Predictions of a model fitted to DFT for real and hypothetical materials:

ML-r²SCAN+rVV10 with HSE06 band edges predicts that K(110)/CaSnO3(001) has a Schottky barrier Φ_n of 0.17 eV.
ML-r²SCAN+rVV10 with HSE06 band edges gives Ta(110)/KCl(001) a Schottky barrier Φ_n of 1.86 eV.
ML-r²SCAN+rVV10 with HSE06 band edges gives CuAu(101)/LaAlO3(10−14) a Schottky barrier Φ_n of 1.84 eV.
ML-r²SCAN+rVV10 with HSE06 band edges predicts that Pd(001)/Mg2SiO4(100) has a Schottky barrier Φ_n of 3.99 eV.
ML-r²SCAN+rVV10 with HSE06 band edges predicts that TiN(001) on InTaO4(010) (wolframite structure) has a Schottky barrier Φ_n of 1.12 eV.
ML-r²SCAN+rVV10 with HSE06 band edges predicts that Ta(110)/YTaO4(010) has a Schottky barrier Φ_n of 1.20 eV.
ML-r²SCAN+rVV10 with HSE06 band edges gives Cu3Au(111)/Sc2O3(110) a Schottky barrier Φ_n of 2.53 eV.
ML-r²SCAN+rVV10 with HSE06 band edges gives Sn(100)/YOF(0001) a Schottky barrier Φ_n of 3.10 eV.
ML-r²SCAN+rVV10 with HSE06 band edges predicts that TiAl(101)/BaO-terminated BaTiO3(001) has a Schottky barrier Φ_n of 0.05 eV.
ML-r²SCAN+rVV10 with HSE06 band edges gives Rh(001)/B2O3(01−11) a Schottky barrier Φ_n of 3.62 eV.
ML-r²SCAN+rVV10 with HSE06 band edges gives Bi(0001)/ZrSiO4(100) a Schottky barrier Φ_n of 1.91 eV.
ML-r²SCAN+rVV10 with HSE06 band edges predicts that Au(111)/NaF(110) has a Schottky barrier Φ_n of 4.63 eV.
ML-r²SCAN+rVV10 with HSE06 band edges predicts that Cd(0001)/KBr(110) has a Schottky barrier Φ_n of 2.27 eV.
ML-r²SCAN+rVV10 with HSE06 band edges gives W(110)/CaWO4(112) a Schottky barrier Φ_n of 1.26 eV.
ML-r²SCAN+rVV10 with HSE06 band edges predicts that Pb(001) on BaO(001) (rock salt structure) has a Schottky barrier Φ_n of 1.45 eV.
ML-r²SCAN+rVV10 with HSE06 band edges predicts that Al3Sc(111)/Hf-terminated SrHfO3(101) has a Schottky barrier Φ_n of 2.01 eV.
ML-r²SCAN+rVV10 with HSE06 band edges predicts that Al(111)/tetragonal zirconia-type ZrO2(101) has a Schottky barrier Φ_n of 1.24 eV.
ML-r²SCAN+rVV10 with HSE06 band edges predicts that Ir(001) on HfGeO4(112) (scheelite structure) has a Schottky barrier Φ_n of 3.02 eV.
ML-r²SCAN+rVV10 with HSE06 band edges predicts that Re(0001)/SrO(001) has a Schottky barrier Φ_n of 2.03 eV.
ML-r²SCAN+rVV10 with HSE06 band edges predicts that Al3Sc(111)/LaInO3(001) has a Schottky barrier Φ_n of 0.94 eV.
ML-r²SCAN+rVV10 with HSE06 band edges predicts that Pd(001)/baddeleyite-type HfO2(001) has a Schottky barrier Φ_n of 2.27 eV.
ML-r²SCAN+rVV10 with HSE06 band edges predicts that Cu3Au(111)/Ca-terminated CaTiO3(010) has a Schottky barrier Φ_n of 1.29 eV.
ML-r²SCAN+rVV10 with HSE06 band edges gives Au(111)/KMgF3(110) a Schottky barrier Φ_n of 4.29 eV.
ML-r²SCAN+rVV10 with HSE06 band edges predicts that V(110) on K-ended KMgF3(001) (cubic perovskite structure) has a Schottky barrier Φ_n of 3.02 eV.
ML-r²SCAN+rVV10 with HSE06 band edges gives Os(0001)/YVO4(110) a Schottky barrier Φ_n of 0.58 eV.
ML-r²SCAN+rVV10 with HSE06 band edges gives Ir(111)/YPO4(100) a Schottky barrier Φ_n of 4.24 eV.
ML-r²SCAN+rVV10 with HSE06 band edges gives Os(0001)/TiO2-terminated SrTiO3(001) a Schottky barrier Φ_n of 0.44 eV.
ML-r²SCAN+rVV10 with HSE06 band edges gives Bi(0001)/Na2O(111) a Schottky barrier Φ_n of 2.54 eV.
ML-r²SCAN+rVV10 with HSE06 band edges gives Pt(111)/PbWO4(101) a Schottky barrier Φ_n of 2.75 eV.
ML-r²SCAN+rVV10 with HSE06 band edges gives Ag(111)/NaTaO3(001) a Schottky barrier Φ_n of 0.27 eV.
ML-r²SCAN+rVV10 with HSE06 band edges gives Rh(001)/KCl(110) a Schottky barrier Φ_n of 2.57 eV.
ML-r²SCAN+rVV10 with HSE06 band edges gives Ru(0001)/MgAl2O4(001) a Schottky barrier Φ_n of 3.33 eV.